Surrogate-model predictions for materials that may not exist

ML-r²SCAN predicts that Y2Al27Cu3Ge6Se4 (space group P42/mnm) has a plasma frequency of 3.43 eV. ML-HSE06 + spin-orbit coupling gives the Si1−xGex (x = 0.6875)–Si1−xGex (x = 0.4375) heterointerface, strained to Ge (001) (remark: this method failed a lab check) a barrier height for electrons going from Si0.3125Ge0.6875 to Si0.5625Ge0.4375 of -0.26 eV. ML-r²SCAN+rVV10 with HSE06 band edges predicts that P6/mmm TaB2(10-11) on P42/m La2Pd2O5(110) (remark: this method failed a lab check) has a Schottky barrier Φ_n of 0.89 eV. ML-r²SCAN+rVV10 predicts that a neutral In-site vacancy in InP (space group F-43m) (in the indium-rich limit) has a formation energy of 4.62 eV.